All values below are estimates from a machine-learned model of what the named method would give, not calculations or measurements. Some random noise has been added.

We consider sinoite-type Si2N2O(010) covered first with 8.1e14 H atoms per square centimetre and then with Cr(110) (remark: this method failed its lab check), for which the surrogate r2SCAN+rVV10 relaxed work of separation (impurity left on the energetically preferred surface) is 2.3 J/m².
[surrogate r2SCAN+rVV10] The work of separation after relaxation for TiAl(101) bonded to Al-ended Ti2AlN(0001) (211 MAX structure) with 7.5e14 C atoms per square centimetre in between (remark: this method has passed no lab check, and failed one on pairs that react) is 3.07 J/m².
With the surrogate HSE06 functional, the binding energy (drop in energy from two distant neutral defects to one neutral pair) for the nearest-neighbour pair of the Fe_i defect and an empty O lattice site in zircon, ZrSiO4 works out to 2.7 eV.
Property: film-substrate work of separation (including relaxation, with the impurity remaining on the surface where it is more stable); system: Pt(001) deposited over 13.8 atoms of H per square nanometre on orthorhombic perovskite-type SrHfO3(001) (remark: this method failed a lab check: a work of adhesion's change between two substrates); surrogate r2SCAN+rVV10 value: about 1.1 J/m².
In the case of LiNbO3(11-20) (lithium niobate structure) covered first with F at 6.1 atoms per nm² and then with Rh(001) (remark: not checked against measurements), the relaxed work of separation from surrogate r2SCAN is 1.4 J/m2.
Next is a vacancy on the O sublattice with one Br atom in place of a host O atom as its nearest neighbour in α-Al2O3, where surrogate HSE06 puts the binding energy (energy released when two neutral defects form a neutral pair) at 0.5 eV.
The short answer is that the surrogate HSE06 binding energy (cost of moving the two defects far apart, all species neutral) for Fe substituting for Al next to the Se-on-O substitution in α-Al2O3 is 1.3 eV.
This section concerns a layer of Mo(110) on a substrate of rock salt-type CaO(110) with 9.3 atoms/nm² of Cl sandwiched between them (remark: this method failed a lab check: a work of adhesion's change between two substrates), whose relaxed separation work in surrogate r2SCAN+rVV10 is about 0.6 J/m².
For Cr substituting for Si as a nearest neighbour of substitutional Ag on the Si site in SiGe (F-43m), the surrogate HSE06 defect binding energy (pair and separate parts all uncharged, positive means bound) is 0.4 eV.
The predicted film-substrate work of separation (including relaxation, with the impurity remaining on the surface where it is more stable) for Tl(0001) bonded to CrB-type NbB(111) with 1.3e15 atoms/cm² of O in between (remark: not checked against measurements), using surrogate r2SCAN, is 0.3 J/m2.
Surrogate r2SCAN puts the interfacial segregation energy for a substitutional Mg atom at the HfMo2 (relaxed from COD 1522747)/Si(110) interface (remark: an idealized interface) at -4.0 eV.
This section concerns the Li interstitial at the Si(111) face beneath a layer of Sn (white tin) (remark: an idealized interface), whose segregation energy (energy change on moving the dopant from inside the semiconductor to its most stable interface site) in surrogate r2SCAN is -0.3 eV.
Going by surrogate r2SCAN+rVV10, the interfacial work of separation (both surfaces relaxed, impurity retained by the one that binds it more strongly) for rock salt-type NaF(001) coated with V(110), with C impurities at 9.6e14 cm⁻² at the boundary (remark: this method failed a lab check: a work of adhesion's change between two substrates) should be 0.82 J/m².
The relaxed work of separation that surrogate r2SCAN+rVV10 assigns to AgMg(110) on orthorhombic perovskite-type LaScO3(100) with 8.7 atoms of B per square nanometre trapped beneath the film (remark: this method failed a lab check: a work of adhesion's change between two substrates) is 1.31 J/m².
The neutral binding energy (referenced to the two isolated neutral defects, positive if pairing is favoured) for the Zn interstitial next to one Zr atom in place of a host W atom in bulk 2H-WSe2, according to surrogate HSE06, is 1.8 eV.
Note on interstitial Ta and the Sc interstitial on neighbouring sites in SiGe, ordered as zinc blende (the real alloy is random): binding energy (neutral pair relative to its separate neutral parts, positive if bound) with surrogate HSE06 is 1.44 eV.
The entry for ZnTe containing an extra Cr atom between lattice sites and a single Co interstitial as nearest neighbours records the surrogate HSE06 pair binding strength (energy by which the neutral pair lies below its separate neutral constituents) as 2.0 eV.
[surrogate r2SCAN+rVV10] The work of separation (relaxed separated slabs minus the joined interface, per unit area, with the impurity on its preferred side) for Ir(001) on Na2O(111) (antifluorite structure) with Cr at a coverage of 0.93 ML between them (remark: this method failed a lab check: a work of adhesion's change between two substrates) is 2.0 J/m2.
